Output of a DFT surrogate for possibly hypothetical materials (not simulated directly):

With ML-HSE06 + spin-orbit coupling, we obtain for the interface of Ge with Si1−xGex (x = 0.6875) on a (001) GaAs substrate (remark: this method failed a lab check) an E_v(Ge) - E_v(Si0.3125Ge0.6875) of 0.2 eV.
Calculations on the interface of InxGa1−xN (x = 0.1875) with AlxGa1−xN (x = 0.625) on a (0001) Al0.1875Ga0.8125N substrate with ML-HSE06 + spin-orbit coupling (remark: this method failed a lab check) yield an E_v(In0.1875Ga0.8125N) - E_v(Al0.625Ga0.375N) of 0.7 eV.
With ML-HSE06 + spin-orbit coupling, we obtain for In0.625Al0.1875Ga0.1875As/In0.75Ga0.25As on GaSb(001) (remark: this method failed a lab check) an E_v(In0.625Al0.1875Ga0.1875As) - E_v(In0.75Ga0.25As) of -0.1 eV.
Calculations on the interface of AlxGa1−xAs (x = 0.0625) with InxAl1−xAs (x = 0.5625) on a (001) In0.375Ga0.625As substrate with ML-HSE06 + spin-orbit coupling (remark: this method failed a lab check) yield an E_v(Al0.0625Ga0.9375As) - E_v(In0.5625Al0.4375As) of 0.3 eV.
Calculations on the interface of MgS0.4375Se0.4375Te0.125 with InxAl1−xAs (x = 0.4375) on a (110) InP substrate with ML-HSE06 + spin-orbit coupling (remark: this method failed a lab check) yield an E_v(MgS0.4375Se0.4375Te0.125) - E_v(In0.4375Al0.5625As) of -1.3 eV.
Calculations on the interface of GaAs1−xPx (x = 0.6875) with AlAs1−xSbx (x = 0.25) on a (001) In0.625Al0.375As0.4375P0.5625 substrate with ML-HSE06 + spin-orbit coupling (remark: this method failed a lab check) yield an E_v(GaAs0.3125P0.6875) - E_v(AlAs0.75Sb0.25) of 0.2 eV.
With ML-HSE06 + spin-orbit coupling, we obtain for Al0.125Ga0.875As/Si0.03125Ge0.96875 on Ge(110) (remark: this method failed a lab check) an E_v(Al0.125Ga0.875As) - E_v(Si0.03125Ge0.96875) of -0.7 eV.
With ML-HSE06 + spin-orbit coupling, we obtain for the interface of InxAl1−xSb (x = 0.6875) with HgxCd1−xTe (x = 0.6875) on a (001) MgTe substrate (remark: this method failed a lab check) an E_v(In0.6875Al0.3125Sb) - E_v(Hg0.6875Cd0.3125Te) of 0.1 eV.
Calculations on the interface of CdS0.3125Se0.5625Te0.125 with ZnxMg1−xSe (x = 0.6875) on a (110) InP substrate with ML-HSE06 + spin-orbit coupling (remark: this method failed a lab check) yield an E_v(CdS0.3125Se0.5625Te0.125) - E_v(Zn0.6875Mg0.3125Se) of 0.4 eV.
With ML-HSE06 + spin-orbit coupling, we obtain for the interface of AlxGa1−xAs (x = 0.3125) with AlxGa1−xAs (x = 0.4375) on a (001) GaAs substrate (remark: this method failed a lab check) an E_v(Al0.3125Ga0.6875As) - E_v(Al0.4375Ga0.5625As) of 0.1 eV.
With ML-HSE06 + spin-orbit coupling, we obtain for the interface of InxAl1−xN (x = 0.25) with InxAl1−xN (x = 0.1875) on a (0001) AlSb substrate (remark: this method failed a lab check) an E_v(In0.25Al0.75N) - E_v(In0.1875Al0.8125N) of 0.1 eV.
With ML-HSE06 + spin-orbit coupling, we obtain for the interface of HgxCd1−xS (x = 0.5) with In0.25Al0.3125Ga0.4375As on a (001) InP substrate (remark: this method failed a lab check) an E_v(Hg0.5Cd0.5S) - E_v(In0.25Al0.3125Ga0.4375As) of -0.8 eV.